ML estimates (not first-principles results).

## GeC (space group P6cc)
an ML model of a calculation of effective masses (r2SCAN on HSE06's structure, without spin-orbit coupling) results
mean hole mass: 0.85 mₑ

## GaZn2Rb2Cs2Cl8F2 (space group P-1)
ML-r2SCAN results
hole mass: 10.2 m_e

## C11H10CdN2O5 (space group P-1)
ML-r2SCAN+rVV10 results
hole mass: 9.6 m_e

## ICl7 (space group P3_121)
ML-r2SCAN+rVV10 results
hole mass: 4.4 m_e

## Na3BiO3 (space group I-43m)
ML-r2SCAN results
hole mass: 11.2 m_e

## Na6Sn2Te7 (space group C2/c)
ML-r2SCAN+rVV10 results
hole mass: 1.21 m_e

## CoNiF5 (space group C2/c)
ML-r2SCAN+U results
hole mass: 8.8 m_e

## NaLu2Mn4Se2O15 (space group C2/m)
ML-r2SCAN results
hole mass: 7.3 m_e

## Co2Ga2Zr2SiF18 (space group P2)
ML-r2SCAN results
hole mass: 16.8 m_e

## In2K2TeO6 (space group C2/m)
ML-r2SCAN results
hole mass: 3.8 m_e

## PbB2Se4 (space group I422)
ML-r2SCAN, averaged at 300 K, over all directions results
mean hole mass: 0.60 mₑ

## Be2CuBSe4 (space group I-42m)
ML-r2SCAN+rVV10 results
hole mass: 0.65 m_e